Estimated by a model fitted to DFT

- delafossite PtCoO2 (01-12)/orthorhombic BaPd (111) junction: ML-predicted r²SCAN+rVV10 work of separation 1.9 J/m²
- tetragonal FePt (101)/t-ZrO2 (101) junction: ML-predicted r²SCAN+rVV10 (remark: this method failed a lab check: work of separation) work of separation 1.2 J/m²
- NiAs-type RhTe (10-11)/face-centered cubic Pt (100) junction: ML-predicted r²SCAN+rVV10 work of separation 2.8 J/m²
- tetragonal PdHg (111)/rhombohedral RbTmS2 (0001) junction: ML-predicted r²SCAN+rVV10 (remark: this method failed a lab check: work of separation) work of separation 0.5 J/m²
- inverse perovskite Ti3AlN (100)/hexagonal BaAgP (10-10) junction: ML-predicted r²SCAN+rVV10 (remark: this method failed a lab check: work of separation) work of separation 1.2 J/m²
- B2 NdCd (100)/body-centered cubic Li (100) junction: ML-predicted r²SCAN+rVV10 work of separation 1.4 J/m²
- cubic CeO2 (111)/trigonal AgScSe2 (10-10) junction: ML-predicted r²SCAN+rVV10 work of separation 1.2 J/m²
- CsCl-type YAg (100)/cubic RbBr (100) junction: ML-predicted r²SCAN+rVV10 (remark: this method failed a lab check: work of separation) work of separation 0.3 J/m²
- Au (001) coating on GeO2 (0001) (quartz type): ML-predicted r²SCAN+rVV10 (remark: this method failed a lab check: a work of adhesion's change between two substrates) work of separation 0.4 J/m²
- tetragonal TiAl3 (112)/hexagonal Ti (10-11) junction: ML-predicted r²SCAN+rVV10 work of separation 3.7 J/m²
- orthorhombic NiGe (011)/orthorhombic HfSi (210) junction: ML-predicted r²SCAN+rVV10 work of separation 2.6 J/m²
- Cmcm FeAl6(001) on P63mc CdSe(10-10): ML-predicted r²SCAN+rVV10 (remark: this method failed a lab check: work of separation) work of separation 1.1 J/m²
- P6/mmm TaB2(10-12) on F-43m YNiSb(110): ML-predicted r²SCAN+rVV10 (remark: this method failed a lab check: work of separation) work of separation 3.2 J/m²
- I4/mcm Ta2Si(112) on P-3m1 MgBe2N2(0001): ML-predicted r²SCAN+rVV10 (remark: this method failed a lab check: work of separation) work of separation 1.8 J/m²
- hexagonal Ru7B3 (10-10)/tetragonal Y2BiO2 (101) junction: ML-predicted r²SCAN+rVV10 work of separation 2.2 J/m²
- monoclinic Pd7Se2 (10-1)/full-Heusler Co2FeSi (100) junction: ML-predicted r²SCAN+rVV10 work of separation 3.6 J/m²
- AlB2-type YbSi2 (11-20)/orthorhombic CaBr2 (100) junction: ML-predicted r²SCAN+rVV10 (remark: this method failed a lab check: work of separation) work of separation 0.5 J/m²
- I4/mcm Co2B(110) on Pm-3m RuAl(100): ML-predicted r²SCAN+rVV10 work of separation 4.9 J/m²
- Ca (001) coating on Ca-ended orthorhombic perovskite-structured CaSnO3 (010): ML-predicted r²SCAN+rVV10 (remark: this method failed a lab check: a work of adhesion's change between two substrates) work of separation 1.1 J/m²
- Pm-3m YMg(110) on P-62m Pt2Ge(10-10): ML-predicted r²SCAN+rVV10 work of separation 3.9 J/m²
- orthorhombic Y4C5 (010)/hexagonal Co (10-11) junction: ML-predicted r²SCAN+rVV10 work of separation 3.3 J/m²
- hexagonal MgB2 (0001)/hexagonal YCu5 (10-10) junction: ML-predicted r²SCAN+rVV10 work of separation 4 J/m²
- cubic PtSn2 (111)/tetragonal MgF2 (100) junction: ML-predicted r²SCAN+rVV10 (remark: this method failed a lab check: work of separation) work of separation 0.3 J/m²
- trigonal Sb2Te (0001)/hexagonal Nd (0001) junction: ML-predicted r²SCAN+rVV10 work of separation 1.7 J/m²